Estimates, from a fitted model

Columns: ML-estimated high-frequency dielectric constant; ML-estimated volume modulus [GPa]; ML-estimated E_g [eV]; ML-estimated highest phonon frequency [cm⁻¹]; ML-estimated Debye temperature [kelvin]
Zn₄Cr₂S₇ 7.0 76 1.7 386 326
LiZn₂O₂ 3.93 107 3.1 566 471
Mg₀.₈₃Pb₁.₈₃Nb₁.₁₇O₆.₃₉ 5.5 112 3.0 815 343
FeBi4Te2O11 5.4 53 2.2 717 244
Sr₂Mg₂Ho₁₂O₂₂ 3.80 148 5.7 677 423
K0.5Cs2.5As 6.8 14.5 0.8 134 117
Fe1.8Mg0.2AlO4 4.33 182 1.9 748 630
S₂Te 8.9 16.3 1.8 376 177